Crystal  Method  Unrelaxed separation energy per unit area [J/m^2]
1L antimonene supported on Cu (110)  ML-r2SCAN+rVV10  1.3
1L GaS supported on TiN (110)  ML-r2SCAN+rVV10  1.9
1L PdSe₂ supported on NbC (100)  ML-r2SCAN+rVV10  1.2
1L arsenene supported on PdBi₂  ML-r2SCAN+rVV10  0.3
1L WSSe (Se side down) supported on NiAl (110)  ML-r2SCAN+rVV10  0.5
1L SnO supported on NbS₂  ML-r2SCAN+rVV10  0.3
1L HfSe₂ supported on IrTe₂  ML-r2SCAN+rVV10  0.3
1L Sb₂Te₃ supported on NbC (100)  ML-r2SCAN+rVV10  0.7
1L BiOI supported on In (101)  ML-r2SCAN+rVV10  0.3
1L ZrNCl supported on Pt (111)  ML-r2SCAN+rVV10  0.4
1L HfSe₂ supported on Ir (100)  ML-r2SCAN+rVV10  1.5
1L ZrS₂ supported on TiSe₂  ML-r2SCAN+rVV10  0.3
1L MoSi₂N₄ supported on TaN (100)  ML-r2SCAN+rVV10  0.9
1L InSe supported on TaN (110)  ML-r2SCAN+rVV10  4.0
1L PtSe₂ supported on Cr (110)  ML-r2SCAN+rVV10  2.2
1L ZrS₂ supported on IrTe₂  ML-r2SCAN+rVV10  0.3
1L α-In₂Se₃ (octahedral In down) supported on Ni (100)  ML-r2SCAN+rVV10  4.3
1L Sb₂Te₃ supported on Ag (110)  ML-r2SCAN+rVV10  0.9
1L MoSe₂ supported on Nb (100)  ML-r2SCAN+rVV10  2.2
monolayer SnO on NiSi2(111)  ML-r2SCAN+rVV10  0.9
1L PtSe₂ supported on VSe₂  ML-r2SCAN+rVV10  0.3
1L SnSe₂ supported on Cr (110)  ML-r2SCAN+rVV10  6.4
monolayer ZrSe2 on MoSi2(110)  ML-r2SCAN+rVV10  0.9
1L MoS₂ supported on NiAl (110)  ML-r2SCAN+rVV10  0.8
1L GaTe supported on WSi₂ (110)  ML-r2SCAN+rVV10  0.9
1L PtTe₂ supported on CuZn (110)  ML-r2SCAN+rVV10  1.0
1L MoSi₂N₄ supported on NbC (100)  ML-r2SCAN+rVV10  0.5
1L InSe supported on TaSe₂  ML-r2SCAN+rVV10  0.2
1L WSSe (Se side down) supported on Tl (0001)  ML-r2SCAN+rVV10  0.4
1L GaS supported on graphite  ML-r2SCAN+rVV10  0.3
1L HfSe₂ supported on NbSe₂  ML-r2SCAN+rVV10  0.3
monolayer WSi2N4 on TiSe2  ML-r2SCAN+rVV10  0.3